Estimates, from a fitted model

# ML-estimated Debye temperature [kelvins]; ML-estimated volume per atom [Å³]; ML-estimated thermal conductivity k [W/(m K)]; ML-estimated Hill shear modulus [GPa]
PdCdVO = 259 13.53 6.8 46.5
Al4Pt3Mn2 = 321 14.74 18.9 65
CoNbHf = 266 16.57 13.6 52
EuSi1.58Ge0.42Pd2 = 257 17.88 17.8 44.3
Bi2Na = 123 31.0 22.8 10.0
BaN3 = 237 17.95 2.45 16.5
LaAsPt = 238 22.2 2.10 41.6
LuCo0.136Ni0.544Si3.13 = 461 16.04 18.2 76
Ga7Co8La21C12 = 250 21.5 1.51 32.1
La(InPt)2 = 175 22.0 19.5 27.2
Ti5Re3Ce2 = 217 19.00 10.2 37.3
PbAl (Pm-3m) = 154 24.4 31.1 15.2
RhGaNd = 212 19.95 11.2 26.2
Re0.85Rh0.15 = 417 14.50 44.4 193
In2Hf = 245 21.8 19.9 46.2
Sb2S2.71Se0.29 = 210 24.6 0.96 16.3
MnCu5 = 334 12.44 76 49.2
LaCsSe2 = 188 35.8 1.46 18.6
Li12Tm3Te5 = 247 21.3 6.9 21.4
Yb4As6Pd7 = 220 17.57 13.8 36.6
Ir0.58Rh0.09Co0.27Se2 = 254 18.65 2.81 44.3
SnLuGe2 = 236 21.0 25.4 32.4
AuGe2Al = 235 18.78 21.1 28.8
Nb1.36Ru0.64 = 399 16.32 29.8 90
Tm0.85La0.15Al3 = 397 19.34 33.7 57
NiTa2Sr3O9 = 442 12.65 2.74 82
CCr1.88Fe0.12Ge = 497 11.30 13.2 87
Cs2H6Os = 152 18.01 1.43 7.9
Ni6Mo6N = 476 12.39 8.8 120
Sn3Au3Sr (Pmmn) = 170 23.5 18.5 21.7
F2 = 157 15.15 2.33 3.52
Fe2V = 494 11.98 15.7 91